{"formula": "rhombohedral CuCr₄Se₈ (copper chromium selenide)", "sg": "R3̄m, rhombohedral", "xc": "ML-r²SCAN+rVV10", "predicted band gap [eV]": 0.0}
{"formula": "tetragonal SrIn₂SnSb₂ (strontium indium tin antimonide)", "sg": "I4mm, tetragonal", "xc": "ML-r²SCAN+rVV10", "predicted band gap [eV]": 0.0}
{"formula": "tetragonal intermetallic Hf₄Ti₃Nb₉", "sg": "P4/mmm, tetragonal", "xc": "ML-r²SCAN", "predicted band gap [eV]": 0.0}
{"formula": "rhombohedral Si₃Ge₇Mo₃Rh₂Au", "sg": "R3m, rhombohedral", "xc": "ML-r²SCAN", "predicted band gap [eV]": 0.0}